| formula | symmetry | method | remark | theoretical minimum κL [W m-1 K-1] |
|---|---|---|---|---|
| Hf2MnZn6 | P-3m1 | ML-r²SCAN | probably metallic, and in good metals electrons carry most of the heat | 0.75 |
| CuZrS3 | P2_1/m | ML-r2SCAN+rVV10 | probably metallic, and in good metals electrons carry most of the heat | 0.67 |
| YAg2Pd4 | I4/mmm | ML-r²SCAN | probably metallic, and in good metals electrons carry most of the heat | 0.67 |
| P2Te2O9 | P2_1/c | ML-r²SCAN | - | 1.0 |
| Yb(CH3ON)2(HCO2)3 | C2 | ML-r²SCAN | - | 1.1 |
| LaLiOTe | P4/nmm | ML-r²SCAN | - | 0.63 |
| CuAl2F8 | P-1 | ML-r2SCAN+rVV10 | - | 1.4 |
| RuGeAs | P2_1/c | ML-r²SCAN | - | 1.1 |
| ScCa2Ir | P4mm | ML-r²SCAN | probably metallic, and in good metals electrons carry most of the heat | 0.48 |
| KBr | Fm-3m | ML-r2SCAN+rVV10 | - | 0.36 |
| YSn2Pd5 | Immm | ML-r²SCAN | probably metallic, and in good metals electrons carry most of the heat | 0.64 |
| Y3NiCu3 | C2/m | ML-r²SCAN | probably metallic, and in good metals electrons carry most of the heat | 0.58 |